Values estimated by a neural network (not calculations).

PbZrO3–LaScO3 heterointerface grown on BaSnO3(001) by an ML model of a dielectric-dependent hybrid+SOC (remark: this method failed a lab check) -> conduction band lineup (LaScO3 measured from PbZrO3) 1.82 eV
Zr5Te4 contact to c-BN (110) by ML-r²SCAN -> γ_int 3.13 J m⁻²
tetragonal Ca3La6V4Zn2Ga12 (P-4m2) by ML-r²SCAN -> plasma frequency ωp 1.62 eV
orthorhombic Zn6Sn3B2N10 (Pnnm), vacancy-mediated zinc self-diffusion, ion charge: 2, path: the easiest by ML-r²SCAN on a learned potential's paths -> migration barrier 1.11 eV
C2/m NbSb2(001) on Pnma LaYO3(100) by ML-r²SCAN+rVV10 with HSE06 band edges (remark: this method failed a lab check) -> n-SBH 2.21 eV
AgMg (110)/In2O3 (11−20) (corundum type) interface by ML-r²SCAN+rVV10 with HSE06 band edges -> n-SBH -0.63 eV
FeGe contact to ZnS (110) by ML-r²SCAN -> γ_int 1.60 J m⁻²
amorphous B65Ti29Hf6 oxide by ML-r²SCAN with HSE06's shift (remark: a learned potential made the glass; this method failed a lab check) -> estimated Tauc gap 4.48 eV
P21/c Ag2SiS3(001) on Im-3m W(110), fit 3 by ML-r²SCAN+rVV10 (remark: this method failed a lab check) -> work of separation 2.16 J m⁻²
Mg3Al4GaB28Pt4 (I-4m2), Al and Pt on each other's sites, charge: 0 by ML-r²SCAN -> ΔE for site exchange of a nearby atom pair 2.06 eV
monoclinic Ac2MgFeO6 (C2/m) by ML-HSE06, on the structure from r²SCAN+U -> ε∞ 5.10
monoclinic MgGeAsN (Cc) by ML-HSE06 -> ε∞ 7.37
cubic ScPt3 (100)/cubic ZnS (110) stack by ML-r²SCAN+rVV10 with HSE06 band edges (remark: this method failed a lab check) -> n-SBH 1.40 eV
triclinic IrAs3O9 (P-1) by ML-r²SCAN -> static relative permittivity 6.6
AgMgGaS3 (I-42d) by ML-r²SCAN+rVV10 -> ΔEf -0.95 eV atom⁻¹
Na2Mn3F8 (R-3m) by ML-r²SCAN+U (remark: without LO-TO splitting) -> ω_max(Γ) 424 cm-1